| Formula | Space group | Method | Remark | Result |
|---|---|---|---|---|
| Lu3RuO7 | Amm2, no. 38 | ML-r²SCAN | without LO-TO splitting | highest phonon wavenumber at q = 0 (without LO–TO splitting) 799 cm-1 |
| Pt8Si2B | C2/m, no. 12 | ML-r²SCAN | - | ΔEf -0.46 eV per atom |